Surrogate-model predictions

| Formula | Theory | Remark | Work of separation W_sep [J/m2] |
|---|---|---|---|
| Na(111) (Im3̄m)/Zr₂Ni(110) (I4/mcm) | ML-estimated r2SCAN+rVV10 | - | 1.21 |
| Pm-3m Pd3Sn(110) on Fm-3m CaSe(100) | ML-estimated r2SCAN+rVV10 | this method failed a lab check: work of separation | 1.37 |
| Pt₃Si(111̄) (C2/m)/TiSi₂(111) (Fddd) | ML-estimated r2SCAN+rVV10 | - | 3.39 |
| Im-3m Ta(110) on C2/m Nb2Se(001) | ML-estimated r2SCAN+rVV10 | - | 3.01 |
| MnTe(0001) (P6₃/mmc)/TlErS₂(0001) (R3̄m) | ML-estimated r2SCAN+rVV10 | - | 0.37 |
| TbMg(100) (Pm3̄m)/TaN(101̄0) (P6̄m2) | ML-estimated r2SCAN+rVV10 | - | 2.97 |
| Pd₃Sn(111) (Pm3̄m)/SnSb₂Te₄(0001) (R3̄m) | ML-estimated r2SCAN+rVV10 | this method failed a lab check: work of separation | 1.06 |
| Pnma Sr2Si(001) on Fm-3m KF(100) | ML-estimated r2SCAN+rVV10 | - | 0.36 |
| Ba₃P₂O₈(0001) (R3̄m)/MgPdF₆(0001) (R3̄) | ML-estimated r2SCAN+rVV10 | - | 0.79 |
| Co(101̄0) (P6₃/mmc)/MnPt(001) (P4/mmm) | ML-estimated r2SCAN+rVV10 | - | 4.26 |
| Pb(001) coating on wurtzite-type GaN(112̄0) | ML-estimated r2SCAN+rVV10 | this method failed its lab check | 0.78 |
| Ag₂F(011̄1) (P3̄m1)/RbSmSe₂(101̄4) (R3̄m) | ML-estimated r2SCAN+rVV10 | this method failed a lab check: work of separation | 0.93 |
| Ti₃SiC₂(0001) (P6₃/mmc)/KCl(100) (Fm3̄m) | ML-estimated r2SCAN+rVV10 | this method failed a lab check: work of separation | 0.21 |
| CoGe(100) (C2/m)/Cs₂PtCl₆(111) (Fm3̄m) | ML-estimated r2SCAN+rVV10 | this method failed a lab check: work of separation | 0.42 |
| Nb₂AlC(0001) (P6₃/mmc)/Rb₂CaH₄(001) (I4/mmm) | ML-estimated r2SCAN+rVV10 | this method failed a lab check: work of separation | 0.66 |
| Ru₂Si(001) (Pnma)/Nb₃Ge(100) (Pm3̄n) | ML-estimated r2SCAN+rVV10 | - | 4.59 |